Properties predicted by machine learning (not simulated directly).

Within ML-r2SCAN, ScTh3Ge4 (Pm) is found to have an Im ε_inter at ħω = 3 eV of 15.2.

Within ML-r2SCAN, intermetallic CrRu₂Ir₅ (Fmm2) is found to have a theoretical density of 18.1 g/cc.

amorphous Sn78In19Zn3 oxide was studied in ML-r2SCAN with HSE06's shift (remark: a learned potential made the glass; this method failed a lab check), where its optical constant n at 633 nm equals 2.094.

Within ML-r2SCAN, the mercury rhodium oxide HgRhO₃ (I4/mcm) is found to have a minimum principal-axis bare plasma energy ħω_p,min of 1.64 eV.